Estimates for ideal, clean interfaces

| Crystal | Method | Ideal work of separation (W_sep) [J/m2] |
|---|---|---|
| Pnma Ca2Ge(100) on P-3m1 SrMg2Sb2(10-11) | ML-predicted r2SCAN+rVV10 | 0.9 |
| Ni3Si(110) covered by LuPd(110) | ML-predicted r2SCAN+rVV10 | 4.4 |
| Cs2PtC2(10-10) covered by DyCl3(021) | ML-predicted r2SCAN+rVV10 | 0.4 |
| ZrIr3(111) covered by A15 W(110) | ML-predicted r2SCAN+rVV10 | 5.4 |